Estimated by a model fitted to DFT

At the surrogate HSE06 level, a complex of interstitial Na and interstitial Na (Na$_\text{i}$–Na$_\text{i}$) in α-quartz SiO$_2$ (P3$_2$21, No. 154) shows an E$_b$ (positive = bound) for Na$_\text{i}^{+1}$ + Na$_\text{i}^{+1}$ -> (Na$_\text{i}$-Na$_\text{i}$)$^{+2}$ of -1.08 eV.

At the estimated HSE06 level, a complex of substitutional Na on the In site and substitutional Si on the In site (NaIn–SiIn) in bixbyite In$_2$O$_3$ (Ia$\bar{3}$, No. 206) shows an E$_b$ (positive = bound) for neutral defects of 2.94 eV.

At the estimated HSE06 level, Bi migration by the interstitial mechanism in SiGe (F-43m) (ordered zinc-blende, charge +1) shows a migration barrier of 1.47 eV.

According to ML-estimated HSE06, a complex of substitutional Li on the C site and a vacancy on the C sublattice (LiC–VC) in 4H-SiC has an E$_b$ (positive = bound) for neutral defects of 3.73 eV.

According to ML-predicted r²SCAN, vacancy-mediated As diffusion on the Cu sublattice in Cu has a migration barrier of 0.82 eV.

At the ML-HSE06 level, a complex of substitutional La on the Mg site and substitutional Na on the Mg site (LaMg–NaMg) in MgO (remark: shallow levels aren't counted) shows a trap level E$_t$ − E$_v$ (0/+1) of 0.02 eV.

According to surrogate HSE06, a complex of substitutional As on the Ga site and substitutional Si on the O site (AsGa–SiO) in monoclinic Ga$_2$O$_3$ has an E$_b$ (positive = bound) for As$_\text{Ga}^{+2}$ + Si$_\text{O}^{+2}$ -> (As$_\text{Ga}$-Si$_\text{O}$)$^{+4}$ of -0.11 eV.

At the estimated HSE06 level, a complex of substitutional Lu on the Hf site and substitutional Sn on the Hf site (LuHf–SnHf) in baddeleyite-type HfO$_2$ shows an E$_b$ (positive = bound) for Lu$_\text{Hf}^{+1}$ + Sn$_\text{Hf}^{0}$ -> (Lu$_\text{Hf}$-Sn$_\text{Hf}$)$^{+1}$ of 0.16 eV.

According to surrogate HSE06, Li on Al's site next to Ti on Al's site in θ-Al2O3 (C2/m) has an E$_b$ (positive = bound) for Li$_\text{Al}^{-2}$ + Ti$_\text{Al}^{0}$ -> (Li$_\text{Al}$-Ti$_\text{Al}$)$^{-2}$ of 0.18 eV.

According to estimated HSE06, a complex of substitutional La on the B site and interstitial Mn (La$_\text{B}$–Mn$_\text{i}$) in hexagonal BN has an E$_b$ (positive = bound) for La$_\text{B}^{0}$ + Mn$_\text{i}^{+1}$ -> (La$_\text{B}$-Mn$_\text{i}$)$^{+1}$ of 1.35 eV.

At the estimated HSE06 level, a complex of substitutional K on the Ga site and substitutional Ti on the Ga site (KGa–TiGa) in GaAs shows an E$_b$ (positive = bound) for K$_\text{Ga}^{-1}$ + Ti$_\text{Ga}^{+1}$ -> (K$_\text{Ga}$-Ti$_\text{Ga}$)$^{0}$ of 0.57 eV.

According to ML-estimated HSE06, a complex of substitutional Fe on the Al site and substitutional Y on the Al site (FeAl–YAl) in AlN has an E$_b$ (positive = bound) for Fe$_\text{Al}^{-1}$ + Y$_\text{Al}^{0}$ -> (Fe$_\text{Al}$-Y$_\text{Al}$)$^{-1}$ of 0.17 eV.